Estimates from a network trained on simulations for real and hypothetical materials (not simulated directly)

Calculations on ZnAlPS (Pca21) with ML-r²SCAN and r²SCAN+rVV10 yield a high-frequency relative permittivity of 6.34.
With ML-r2SCAN meta-GGA, we obtain for Sr2ZrTiN4 (Pc) a high-frequency dielectric constant ε_∞ (r2SCAN) of 6.12.
Calculations on Hf2Al2O7 (Fd-3m) with ML-r²SCAN+U and HSE06 yield a high-frequency relative permittivity of 4.03.
Calculations on MgVO2(PO4) (P21/c) with ML-HSE06 hybrid DFT yield a high-frequency relative permittivity of 3.38.
Calculations on Be2TeO (R3m) with ML-HSE06 hybrid DFT yield a high-frequency relative permittivity of 5.44.
Calculations on Y4N2Te2O (C2/m) with ML-HSE06 hybrid DFT yield a high-frequency relative permittivity of 6.80.
With ML-r2SCAN meta-GGA, we obtain for Cd4BeS5 (I-4) a high-frequency dielectric constant ε_∞ (r2SCAN) of 5.46.
With ML-r2SCAN meta-GGA, we obtain for Er2CdTe4 (Fd-3m) a high-frequency relative permittivity of 8.1.
With ML-r2SCAN meta-GGA, we obtain for CsGeOF3 (P21/c) a high-frequency dielectric constant ε_∞ (r2SCAN) of 2.25.
With ML-r2SCAN meta-GGA, we obtain for TlLa2SbO6 (P21/c) a high-frequency dielectric constant ε_∞ (r2SCAN) of 4.54.
With ML-r²SCANh, we obtain for TlV3CuSbO12 (Cc) a high-frequency relative permittivity of 4.82.
Calculations on NaBe2BS4 (R-3m) with ML-r2SCAN meta-GGA yield a high-frequency relative permittivity of 4.53.
Calculations on BiSc3O6 (P21/c) with ML-HSE06 hybrid DFT yield a high-frequency relative permittivity of 4.81.
Calculations on Rb4Sm2Al2GaRe2N11 (P21/m) with ML-r2SCAN meta-GGA yield a high-frequency dielectric constant ε_∞ (r2SCAN) of 4.84.
With ML-r2SCAN meta-GGA, we obtain for Pb3O2Se (Cmcm) a high-frequency relative permittivity of 8.5.
Calculations on RbInO2 (I41/amd) with ML-r2SCAN meta-GGA yield a high-frequency dielectric constant ε_∞ (r2SCAN) of 3.73.